Estimated by a model fitted to DFT

formula & method & work of separation [J/m²] \\
\hline
cubic HoHg (110) deposited on tetragonal ZrAl$_{3}$ (001) & ML-r²SCAN+rVV10 & 2.34 \\
Pm-3m VTc(110) on P63/mmc Co(10-10) & ML-r²SCAN+rVV10 & 5.06 \\
Fm-3m Rb2PtCl6(110) on Pn-3m SiC2N4(110) & ML-r²SCAN+rVV10 & 0.58 \\
tetragonal TaO$_{2}$ (110) deposited on tetragonal Nb$_{5}$Se$_{4}$ (110) & ML-r²SCAN+rVV10 & 0.86 \\